Estimates, from a fitted model

For each compound: ML-estimated E_g [electron-volts]; ML-estimated heat conductivity [W/(cm K)]; ML-estimated ΔH_f [eV per atom]
RbV3S2O12, 1.82 0.023 -2.11
Eu₁.₂In₀.₈O₃, 3.38 0.047 -2.85
Tl₀.₈Fe₀.₂NaMnO₃, 1.76 0.018 -1.67
SbBr, 1.12 0.010 -0.40
BaNb₂Bi₂O₉, 3.39 0.013 -2.44
CdNi₂S₃, 0.94 0.028 -0.51
Tl9Pb7S20, 1.29 0.0070 -0.33
MnFe(BiO₃)₂, 1.62 0.021 -1.57
Sc₀.₁₆B₀.₈₄N, 4.65 0.12 -1.38
Sn0.34Ge0.66Se, 0.97 0.009 -0.35
P-6m2 TiMo3Se8, 0.81 0.062 -0.83
Cs₂AgBiI₀.₁Br₅.₉, 2.16 0.0034 -1.25
Gd₀.₃Ga₁.₇O₃, 4.85 0.042 -2.50
Si₀.₆Sn₀.₄O₂, 5.19 0.11 -2.64
K₀.₉Tl₀.₁BaVO₄, 3.47 0.015 -2.76
RbInSe₁.₈₈S₀.₁₂O₆, 4.61 0.015 -1.46
Al₄Ag₄Si₂PdSe₁₄, 2.02 0.0057 -0.65
ZnSe₀.₅₆S₀.₄₄, 2.95 0.08 -0.95
Ag₂SnTe₀.₇Se₂.₃, 0.69 0.0032 -0.25
Al₀.₁Ga₀.₉P, 2.28 0.28 -0.54
Gd₄Ta₂Sn₄S₄O₁₅, 2.78 0.021 -2.62
I4̄2m BaLi₂SiSe₄, 3.23 0.015 -1.43
Fe0.16In1.84O3, 3.04 0.062 -1.86
LaMnAs₀.₀₅P₀.₉₅O, 1.00 0.042 -2.17